- K2Mg3P4O12F4 (P21/c), at 300 K: ML-r²SCAN κL (isotopically pure) 1.64 W/m·K
- CuMgSi2 (P4/mmm), (0 0 1) facet: ML-r2SCAN+rVV10 work function 4.13 eV
- Sc3BO6 (Cmc21): ML-G0W0 with spin-orbit coupling predicted E_gap 6.47 eV
- Mg5Sb4 (Cmce), T = 300 K: ML-r2SCAN+rVV10 κL (isotopically pure) 1.11 W/m·K